# Predictions of a model fitted to DFT for materials that may not exist

Task: estimate the ML-r²SCAN result for La3Hg2Si4 in C2/m.
Answer: mean imaginary part of the interband dielectric function from 800 to 2500 nm 26.7

Q: What does ML-r²SCAN give for MgAgPdCo in F-43m?
A: The mean imaginary part of the interband dielectric function from 800 to 2500 nm is 35.4.

Task: estimate the ML-r²SCAN result for NbCa4N in C2/m.
Answer: mean imaginary part of the interband dielectric function from 800 to 2500 nm 24.6

Q: What does ML-r2SCAN+rVV10 give for TiN3 in Cmcm?
A: The mean imaginary part of the interband dielectric function from 800 to 2500 nm is 12.3.

Q: What does ML-r²SCAN give for La4YAg in P4/mmm?
A: The mean imaginary part of the interband dielectric function from 800 to 2500 nm is 40.3.

Task: estimate the ML-r²SCAN result for Ra2Al4Ga3Si in P-4m2.
Answer: mean imaginary part of the interband dielectric function from 800 to 2500 nm 25.0

Q: What does ML-r²SCAN give for CoAl4 in Cmmm?
A: The mean imaginary part of the interband dielectric function from 800 to 2500 nm is 32.1.

Task: estimate the ML-r²SCAN result for MgNiAl in Imma.
Answer: mean imaginary part of the interband dielectric function from 800 to 2500 nm 39.3